Estimates for ideal, clean interfaces

* film of cubic FeNi3(110) on orthorhombic MoGe2(101): surrogate r²SCAN+rVV10 work of interfacial separation 3.85 J m-2
* film of hexagonal WN(0001) on body-centered tetragonal Pa(110): surrogate r²SCAN+rVV10 work of interfacial separation 5.85 J m-2
* Pm-3m ThTe(110) on F-43m AlSb(110): surrogate r²SCAN+rVV10 (remark: this method failed a lab check: work of separation) work of interfacial separation 1.07 J m-2
* Ba(110) on top of VSi-terminated V3Si(001): surrogate r²SCAN+rVV10 (remark: this method has passed no lab check, and failed one on pairs that react) work of separation (WoS) 2.02 J m-2